rubidium cadmium bromide (Rb₂CdBr₄) in I4/mmm was studied in ML-r²SCAN+rVV10 and r²SCAN, where its ΣI_IR equals 536 km/mol.
Within ML-r²SCAN+rVV10, Tl(0001) on Mo-terminated A15-structured Mo₃Si(110) is found to have an interface spacing of 2.12 Å.
La2Pd3GeAl4 in P-4m2 was studied in ML-r2SCAN, where its plasmonic quality factor −ε_1/ε_2 at 633 nm equals 0.29.
indium bismuth oxide (InBiO₂) in I4mm was studied in ML-r2SCAN, where its elastic stiffness constant C12 equals 72 GPa.
Within ML-r2SCAN, ytterbium cadmium silicide (YbCdSi) in P6̄2m is found to have an interband ε_2 at 0.5 eV of 27.8.
Within ML-r²SCAN+rVV10 and r²SCAN, Cl₄NbOTl in C2 is found to have a maximum longitudinal piezoelectric coefficient d_33* of 19.4 pC/N.
Rb2LuF5 in Pnma (at 300 K) was studied in ML-r2SCAN, where its heat-capacity-weighted anharmonic linewidth-to-frequency ratio in percent equals 5.50.
Within ML-r2SCAN, intermetallic GdPd₂Ir in Pnma is found to have a spin polarization ratio at the Fermi energy (absolute value) of 7.5 %.
F₂O₅Y₄ in C2/m was studied in ML-r²SCAN+SOC, where its r2SCAN-calculated gap including spin-orbit effects equals 4.92 eV.
intermetallic TmTiGaNi₂ in P1 was studied in ML-r2SCAN, where its elastic stiffness constant C66 equals 60.6 GPa.
Ca3Gd4O9 in R3 was studied in ML-r2SCAN, where its energy of cohesion equals 6.44 eV atom⁻¹.
PdIn on Cd2SeTe(110) was studied in ML-r²SCAN with HSE06 band edges (remark: this method failed a lab check), where its φ_Bp equals 1.04 eV.